Machine-learning estimates, not calculations

estimated r²SCAN+rVV10 gives cubic Nb(110) with a cubic TbMg(100) overlayer a work of separation of 2.94 J m⁻².
estimated r²SCAN+rVV10 predicts that rhombohedral Sr2NBr(10-11) with a rhombohedral RbTmS2(10-11) overlayer has a work of separation of 0.82 J m⁻².